Surrogate-model predictions

## theta-Al2O3 (space group C2/m), Sc on Al's site next to Zr on Al's site
ML-HSE06 results
remark: shallow levels aren't counted
(-1/0) CTL above the VBM: 5.62 eV

## monoclinic ZrO2 (space group P21/c), Cl on O's site next to Nb on Zr's site
ML-estimated HSE06 results
remark: shallow levels aren't counted
(0/+1) CTL above the VBM: 4.07 eV

## o-HfO₂ (space group Pca2₁), complex of a Sc atom occupying a Hf lattice site and a Br atom occupying an O lattice site
ML-predicted HSE06 results
remark: shallow levels aren't counted
(0/+2) CTL above the VBM: 1.03 eV

## alpha-quartz SiO₂ (space group P3₂21), complex of a Mg atom occupying a Si lattice site and a Li atom occupying a Si lattice site
ML-HSE06 results
remark: shallow levels aren't counted
(-3/-2) CTL above the VBM: 4.99 eV

## wurtzite GaN (space group P6₃mc), complex of the Be interstitial and an O atom occupying a N lattice site
surrogate HSE06 results
remark: shallow levels aren't counted
(+1/+3) CTL above the VBM: 2.56 eV

## zinc-blende InP (space group F-43m), complex of a P vacancy defect and a Ga atom occupying a P lattice site
ML-estimated HSE06 results
remark: shallow levels aren't counted
(0/+1) CTL above the VBM: 0.74 eV

## beta-Ga₂O₃ (space group C2/m), complex of a Ti atom occupying a Ga lattice site and a La atom occupying a Ga lattice site
ML-HSE06 results
remark: shallow levels aren't counted
(+1/+2) CTL above the VBM: 0.3 eV

## zinc-blende GaAs (space group F-43m), Mo on Ga's site next to interstitial Cl
estimated HSE06 results
remark: shallow levels aren't counted
(+1/+2) CTL above the VBM: 0.29 eV